Machine-learning estimates, not calculations

At the estimated HSE06 level, a Si atom occupying a C site paired with a vacancy on the Si site in 4H-SiC [P63mc] (remark: shallow levels aren't counted) shows a depth of the +1/0 level below the CBM of 2.28 eV.